# A fitted model's guesses for possibly hypothetical materials

According to ML-r2SCAN meta-GGA, InAlTe2 (I-42d) (temperature: 300) has an isotropic average of the lattice thermal conductivity tensor at 300 K without isotopic disorder (phonon Boltzmann equation, r2SCAN meta-GGA) of 1.6 W/m-K.
According to ML-r²SCAN+rVV10, AgGaSSe (I2<sub>1</sub>2<sub>1</sub>2<sub>1</sub>, No. 24) (at a temperature of 300 K) has a monoisotopic lattice thermal conductivity of 0.5 W/m-K.